ML estimates for materials that may not exist:

[ML-HSE06 with spin–orbit coupling] In0.6875Al0.25Ga0.0625P/gallium antimonide heterojunction, coherently strained to (110)-oriented InP (remark: this method failed a lab check): electron barrier from the first layer into the second = 0.23 eV
[ML-r2SCAN+rVV10] orthorhombic Ba6SrCu8Pd (Cmm2, No. 35): predicted band gap = 0.00 eV
[ML-r2SCAN+rVV10 with HSE06 band edges] Imm2 Cu2GeTe3(010) on I41/a SrMoO4(001) (remark: this method failed a lab check): electron barrier = 1.37 eV
[ML-DFT (r2SCAN)] Ni-doped Rh at 850 K: free energy of segregation to grain boundaries = -0.21 eV
[ML-r2SCAN+rVV10 with HSE06 band edges] tetragonal strontium hydride chloride (001)/trirutile magnesium bismuthate (110): valence offset (film less substrate) = 0.89 eV
[ML-DFT (r2SCAN)] largely disordered PtY on amorphous ZrO2 with 7 O/nm² between them (remark: a learned potential made the glass; this method failed a lab check): effective work function = 3.74 eV
[ML-r2SCAN with HSE06 band edges] zinc oxide (000-1) with a titanium monoboride overlayer (remark: this method failed a lab check): electron barrier = -0.09 eV
[ML-HSE06 with spin–orbit coupling] Cd0.9375Mg0.0625S/ZnS0.25Se0.4375Te0.3125 on GaAs(001) (remark: this method failed a lab check): electron barrier from the first layer into the second = 0.82 eV
[ML-r2SCAN+rVV10 with HSE06 band edges] monolayer h-BN in contact with Ta2Se (remark: this method failed a lab check): electron barrier = 2.65 eV
[ML-r2SCAN+rVV10] monolayer bismuth selenide in contact with gold(110): unrelaxed work of separation = 0.82 J/m²
[ML-DFT (r2SCAN)] orthorhombic MgVO(AsO4) (P212121, No. 19): bulk modulus = 80 GPa
[ML-DFT (r2SCAN)] Sb-doped Ti at 700 K: free energy of segregation to grain boundaries = -0.31 eV
[ML-r2SCAN+U] tetragonal Ni8Cr3RuO16 (I422, No. 97): hole mass = 4.3 m_e
[ML-r2SCAN+rVV10] P4/nmm PbClF(001) on Fd-3m Si(110), fit 2 (remark: this method failed a lab check): work of separation = 0.50 J/m²
[ML-hybrid DFT (HSE06)] rhombohedral Bi7SbSi6S24 (R3, No. 146): predicted band gap = 2.31 eV
[ML-r2SCAN+rVV10 with HSE06 band edges] cubic YZn(110)/monoclinic arsenic triselenide (010), coincidence cell 2 (remark: this method failed a lab check): electron barrier = 1.07 eV
[ML-DFT (r2SCAN)] orthorhombic Mn2Co4Ga (Pmmn, No. 59): predicted band gap = 0.00 eV
[ML-r2SCAN+rVV10 with HSE06 band edges] cubic KBiTe2 (Fd-3m, No. 227), Te self-interstitial (remark: further charges may be stable): transition level above valence band (+1/0) = 0.62 eV
[ML-DFT (PBEsol)] ThFe4Au8 (I4/mmm): resistivity at 300 K = 32.9 μΩ cm
[ML-RPBE] (101) triclinic CsGaMo2O8 surface (P-1, No. 2): adsorption energy of Cl by RPBE = 1.10 eV
[ML-r2SCAN with HSE06's shift] amorphous Ag0.12Ge0.2Sb0.18Te0.5 (remark: a learned potential made the glass; this method failed a lab check): predicted Tauc gap = 0.43 eV
[ML-DFT (r2SCAN)] orthorhombic BaTiSi2O7 (Cmcm, No. 63), Si–Ti exchange defect, charge: 0: energy to exchange two nearby atoms = 2.45 eV
[ML-r2SCAN with HSE06's shift] amorphous silicon aluminum boron oxynitride (Al/(Si+Al+B) = 0.26, B/(Si+Al+B) = 0.2, N/(N+O) = 0.1) (remark: a learned potential made the glass; this method failed a lab check): predicted Tauc gap = 6.31 eV
[ML-r2SCAN+rVV10] tetragonal Rb2CdCl2F2 (I4/mmm, No. 139): formation energy = -2.42 eV per atom
[ML-DFT (r2SCAN)] (11-22) hexagonal HfPdCuAl surface (P-6m2, No. 187): work function = 4.08 eV
[ML-r2SCAN+rVV10] rhombohedral MnTeAs (R3m, No. 160): predicted band gap = 0.00 eV
[ML-DFT (r2SCAN)] Y6CTe3S2 (C2/m), (001) surface: surface energy = 0.90 J/m²
[ML-DFT (r2SCAN)] Pt3Ca2Si4 (C2/m), (100) surface: surface energy = 1.07 J/m²
[ML-r2SCAN+rVV10 with HSE06 band edges] P63/mmc Sc2O2S(0001) on I-42d CdSnAs2(100), fit 3: valence offset (film less substrate) = -1.52 eV
[ML-DFT (r2SCAN)] diamond(100) with a La4Rh3 overlayer: interface energy = 3.42 J/m²
[ML-RPBE] (10-10) trigonal MnZn2MoC surface (P-3m1, No. 164): adsorption energy of O by RPBE = -0.57 eV
[ML-r2SCAN+rVV10] amorphous niobium oxynitride (N/(N+O) = 0.25) (remark: a learned potential made the glass): density = 4.73 g/cm³